Formula & Space group & Functional & Remark & Result \\
\hline
BaInH5 & P21 & ML-HSE & - & electronic permittivity 4.13 \\
Nd3UO6Cl3 & P63/m & ML-r²SCAN & 4f levels left out & estimated band gap 1.74 eV \\